# Output of a DFT surrogate for known or invented materials

At the ML-DFT (r2SCAN) level, amorphous Ge0.63Si0.25Zr0.12Ox (remark: a learned potential made the glass) shows a static dielectric constant of 6.2.